Surrogate-model predictions

ZrO2, mobile interstitial Zn [+2], tetragonal | ML-HSE06 | hopping barrier for long-range diffusion 1.7 eV
SiC, In_C with a neighbouring V_C carrying total charge -1, 3C | ML-estimated r2SCAN | migration barrier 5.67 eV